Machine-learning estimates, not calculations

ZnTe (F-43m), Mo_Zn-S_Te complex; ML-HSE06; energy gain upon Mo_Zn(-1) + S_Te(0) → Mo_Zn–S_Te(-1) 0.32 eV
HfZrO4 (Pc), Sr on the Zr sublattice and Be at a site normally held by Hf on neighbouring sites, an ordered alloy; estimated HSE06 (remark: shallow levels aren't counted); ε(-2/-4) above the valence band maximum 2.11 eV
TaN (P-6m2), Pd migration by the vacancy mechanism, WC-type, on N's site, paired with a vacancy of N; surrogate r2SCAN; long-range migration barrier 4.76 eV
HfO2 (Pca21), Zr_Hf-Cr_i complex; ML-predicted HSE06 (remark: shallow levels aren't counted); +1/0 ionization level above the VBM 3.8 eV
alpha-CaF2, single Nb atom replacing Ca paired with the Zn_Ca substitutional defect at nearest-neighbour distance; ML-estimated HSE06; defect-pair binding energy for Nb_Ca(0) + Zn_Ca(-1) → Nb_Ca–Zn_Ca(-1) 1.1 eV
silicon, single Cl interstitial and an extra Li atom between lattice sites on neighbouring sites; ML-predicted HSE06 (remark: shallow levels aren't counted); E(+1/0) − E_VBM 0.82 eV
bixbyite In2O3, Be occupying one In site and interstitial Mn on neighbouring sites; ML-estimated HSE06; binding energy for all-neutral constituents 2.84 eV
α-Al2O3, single F interstitial in the first coordination shell of substitutional Ti on the Al site; ML-HSE06; binding energy (positive if they attract) (Ti_Al(+1) + F_i(+1) → Ti_Al–F_i(+2)) -0.22 eV
h-BN (P63/mmc), Mg atom occupying a B site beside a C atom occupying a N site; estimated HSE06; binding energy with the Fermi level at the valence band's top 1.68 eV
alpha-quartz SiO2 (P3221), B on Si's site next to Li on Si's site; ML-estimated HSE06 (remark: shallow levels aren't counted); CBM-referenced depth of ε(+1/0) 6.61 eV
β-Ga2O3, Fe_Ga-N_i pair; ML-estimated HSE06; binding energy of the complex formed via Fe_Ga(0) + N_i(0) → Fe_Ga–N_i(0) 0.28 eV
monoclinic ZrO2 (P21/c), one Sn atom in place of a host Zr atom as a nearest neighbour of the N_O substitutional defect; estimated HSE06 (remark: shallow levels aren't counted); +4/+3 thermodynamic level (from VBM) 1.24 eV
4H-SiC (P63mc), defect pair of a substitutional vanadium impurity at the Si site and a substitutional Y impurity at the C site; ML-predicted HSE06 hybrid DFT; binding energy of the complex for vanadium_Si (q = 0) + Y_C (q = +1) -> (vanadium_Si-Y_C) (q = +1) (energy released on pairing) 1.74 eV
wurtzite GaN (P63mc), Lu at a site normally held by Ga directly beside Be on the Ga sublattice; surrogate HSE06 (remark: shallow levels aren't counted); ε(0/-1) − E_V 0.54 eV
zinc-blende GaAs, C substituting for Ga paired with a Fe interstitial; estimated HSE06; binding energy (positive if they attract) (Fermi level at mid-gap) 0.27 eV
In0.5Ga0.5As, with In and Ga in alternate (001) planes (the real alloy is mostly random), nearest-neighbour configuration of Ti on the In sublattice and Mg occupying one Ga site; estimated HSE06; binding energy for all-neutral constituents 0.94 eV
wurtzite AlN, Te on the N site beside Be in place of one Al atom; estimated HSE06; binding energy (positive if they attract) (Be_Al(0) + Te_N(+2) → Be_Al–Te_N(+2)) 2.68 eV
rhombohedral LaAlO3, extra K atom between lattice sites adjacent to K on the Al sublattice; ML-predicted HSE06 (remark: shallow levels aren't counted); (+1/-1) level measured from the valence band maximum 1.28 eV
TiO2 (P42/mnm), F_i, q = -1, rutile; estimated r2SCAN; migration barrier 0.61 eV
hexagonal La2O3 (P-3m1), interstitial N beside a Sc_La substitution; ML-HSE06 (remark: shallow levels aren't counted); energy of the +1/-1 transition above the valence band top 2.63 eV
diamond, nearest-neighbour configuration of substitutional O on the C site and Cu at an interstitial site; ML-HSE06 (remark: shallow levels aren't counted); distance of the +1/0 level below the conduction band 3.24 eV
MgO (Fm-3m), As_O substitutional defect next to the F_i defect; estimated HSE06; pair binding energy at total charge 0 1.7 eV
beta-Si3N4, single Cd atom replacing Si in the first coordination shell of one Ti atom in place of a host Si atom; surrogate HSE06 (remark: shallow levels aren't counted); energy of the 0/-1 transition below the conduction band bottom 4.85 eV